# Neural-network predictions for real and hypothetical materials

Ca₈MgTi₃In₈ [P3m1] / ML-r²SCAN / interband ε2 (1 eV): 32.7
SrCeIn3Ga2 [Pnma] / ML-r²SCAN / interband ε2 (1 eV): 34.6
Y₂AgZn₂ [C2/m] / ML-r²SCAN / interband ε2 (1 eV): 42.5
Ca₂PdPtSn₄ [Amm2] / ML-r²SCAN / interband ε2 (1 eV): 23.5
Ba₂IrY₄Ge₃ [P4̄m2] / ML-r²SCAN / interband ε2 (1 eV): 17.1
Ba5Al2Si3Ir5 [P3m1] / ML-r²SCAN / interband ε2 (1 eV): 19.9
NbIrPt4 [C2/m] / ML-r²SCAN / interband ε2 (1 eV): 56
RbYbIn₁₄Ag₃ [Pmn2₁] / ML-r²SCAN / interband ε2 (1 eV): 67
Hf8O5Pd3 [R-3m] / ML-r²SCAN / interband ε2 (1 eV): 35.1
Zr₁₀Sn₅Ge₆Ir₁₀Pd₄Ru₁₅ [Amm2] / ML-r²SCAN / interband ε2 (1 eV): 26.5
Ca2AuZnNi2 [P-6m2] / ML-r²SCAN / interband ε2 (1 eV): 22.0
La₉V₃Cr₂Si₁₆ [P6₃/mmc] / ML-r²SCAN / interband ε2 (1 eV): 26.6
Ra₄Th₂Sn₄P₂N₃ [P4/mmm] / ML-r2SCAN+rVV10 / interband ε2 (1 eV): 7.2
MgSn₃Te₄ [P4/mmm] / ML-r2SCAN+rVV10 / interband ε2 (1 eV): 30.0
CaVPd₄ [P6/mmm] / ML-r²SCAN / interband ε2 (1 eV): 37.1
Zn₁₆Cu₄NiIr [C2/m] / ML-r²SCAN / interband ε2 (1 eV): 38.7
Y₆PdAg₅ [Cmmm] / ML-r²SCAN / interband ε2 (1 eV): 19.7
CaBi₃O₇ [Pnma] / ML-r2SCAN+rVV10 / interband ε2 (1 eV): 1.35
Bi4Te3 [R-3m] / ML-r2SCAN+rVV10 / interband ε2 (1 eV): 31.7
NiPd3As8 [R-3] / ML-r²SCAN / interband ε2 (1 eV): 29.0
La₆Ag₅Ga [Immm] / ML-r²SCAN / interband ε2 (1 eV): 30.5
SrCa₂Mo [Pnma] / ML-r²SCAN / interband ε2 (1 eV): 29.5
La₂Pd₆Sb₃ [P6̄2m] / ML-r²SCAN / interband ε2 (1 eV): 33.1
La₃GaP₄ [R3̄m] / ML-r2SCAN+rVV10 / interband ε2 (1 eV): 8.7
VDySi₂ [Amm2] / ML-r²SCAN / interband ε2 (1 eV): 27.3
Mg₂Al₃GaIrPd₄ [P4/nmm] / ML-r²SCAN / interband ε2 (1 eV): 25.8
Y2Au4CuGe3 [R3] / ML-r²SCAN / interband ε2 (1 eV): 30.2
Pb₄As₃S [I4̄2m] / ML-r2SCAN+rVV10 / interband ε2 (1 eV): 6.6
ZrFeRu [Imma] / ML-r²SCAN / interband ε2 (1 eV): 44.3
La2CaIr4As3 [P-4m2] / ML-r²SCAN / interband ε2 (1 eV): 19.9
HfCoRuSn [F4̄3m] / ML-r²SCAN / interband ε2 (1 eV): 12.6
TiPtGa [P6₃/mmc] / ML-r²SCAN / interband ε2 (1 eV): 38.1